Calculated results with some random noise added

Interstitial Mo, q = +2 in Ga2O3 (β-phase, unpaired electrons: 2) was studied in approximate HSE06 (remark: In r2SCAN a form with the displaced host atom further from the guest, or the host further rearranged, lies up to 0.3 eV below the lowest compact form), where its migration barrier (along [0 1 0]) equals 1.64 eV.